Formula, Method, Valence band offset of AgInS₂ with respect to AgAlO₂ [eV]
I4̄2d AgInS₂ (101)/P6₃/mmc AgAlO₂ (101̄0), ML-r²SCAN+rVV10 with HSE06 band edges, 1.05